monoclinic Ba₂AlGeP (No. 11) / ML-r²SCAN+rVV10 and r²SCAN / total infrared intensity: 2843 km/mol